SrCa4Zn4Si3Ge in P-3 | ML-r2SCAN | imaginary part of the dielectric constant at a wavelength of 633 nm: 21.5
monoclinic MnSb2Te4 (manganese antimony telluride) in No. 12 | ML-r2SCAN+rVV10 | stiffness matrix element C12: 22 GPa
monoclinic In3O12PbTe2VZn in No. 15 | ML-r2SCAN | energy distance to the next-lowest conduction band with the same spin orientation: 0.06 eV
orthorhombic Hf8Fe2Cu3Ni intermetallic in No. 63 | ML-r2SCAN | largest principal value of ω_p: 3.28 eV